Estimates for ideal, clean interfaces

When Ni(100)/InGaO$_{3}$(10$\bar{1}$2) is calculated with surrogate r2SCAN+rVV10 (remark: this method failed a lab check: work of separation), the interface separation energy is 2.41 J/m2.
When AuSn$_{4}$(010)/TeO$_{2}$(101) is calculated with surrogate r2SCAN+rVV10 (remark: this method failed a lab check: work of separation), the interface separation energy is 0.44 J/m2.
We ran surrogate r2SCAN+rVV10 on P63/mmc Mo2GaC(10-10) on Pm-3m NiAl(110) and found that its interface separation energy is 2.14 J/m2.
When Bi$_{3}$Se$_{4}$(0001)/Co$_{2}$Si(101) is calculated with surrogate r2SCAN+rVV10, the interface separation energy is 2.13 J/m2.